Surrogate-model predictions

formula & functional & remark & work of separation [J/m²] \\
\hline
Ta(110) on SnO2-ended BaSnO3(001) (cubic perovskite structure) & ML-estimated r2SCAN+rVV10 & this method failed a lab check: a work of adhesion's change between two substrates & 3.42 \\